Values estimated by a neural network for real and hypothetical materials:

When yttrium hafnium selenide (Y2HfSe5) (Pnma, orthorhombic) is calculated with ML-r²SCAN, the effective hole mass is 0.56 m₀.
We ran ML-r2SCAN+rVV10 on amorphous Al2O3-ZrO2-TiO2-Ta2O5 (18.3 mol% ZrO2, 15 mol% TiO2 and 6.7 mol% Ta2O5, balance Al2O3) (remark: a learned potential made the glass) and found that its Young's modulus is 149 GPa.
We ran ML-r²SCAN on a-HfSiO4 covered by largely disordered HfRu (remark: a learned potential made the glass; this method failed a lab check) and found that its effective metal work function is 4.06 eV.
When zinc orthoarsenate (Zn3(AsO4)2) (C2/c, monoclinic) (at 300 K) is calculated with ML-r²SCAN, the monoisotopic lattice thermal conductivity is 2.37 W m-1 K-1.
We ran ML-r2SCAN+rVV10 with HSE06 band edges on monolayer TiS3 on Cu(110) (remark: this method failed a lab check) and found that its electron injection barrier is 0.20 eV.
When amorphous Ir78Nb12Bi10 oxide is calculated with ML-r2SCAN+rVV10 (remark: a learned potential made the glass), the Young's modulus is 79 GPa.
When a dilute Zr impurity in magnesium metal (Mg) (Fm-3m, cubic) is calculated with ML-r²SCAN, the heat of solution ΔH_sol from the pure element is 0.59 eV.
When In0.5Al0.5As/In0.5Al0.3125Ga0.1875As on InP(001) is calculated with ML-HSE06 + SOC (remark: this method failed a lab check), the CBO (In0.5Al0.3125Ga0.1875As − In0.5Al0.5As) is -0.21 eV.
We ran ML-r²SCAN on the (111) surface of intermetallic Ba12PtAu6 (Im-3, cubic) and found that its surface energy σ is 0.37 J/m^2.
We ran ML-HSE06 + SOC on Al0.9375Ga0.0625As0.9375Sb0.0625/In0.4375Al0.0625Ga0.5As on GaAs0.625Sb0.375(001) (remark: this method failed a lab check) and found that its CBO (In0.4375Al0.0625Ga0.5As − Al0.9375Ga0.0625As0.9375Sb0.0625) is -0.52 eV.
We ran ML-r2SCAN+rVV10 on rubidium tetrafluoroaluminate (111) [P4/mbm]/cobalt aluminate (100) [Fd-3m] (remark: this method failed a lab check) and found that its ideal work of separation (W_sep) is 1.56 J/m^2.
We ran ML-r²SCAN on Ga11Te15N (P1) and found that its average electron effective mass is 0.41 m₀.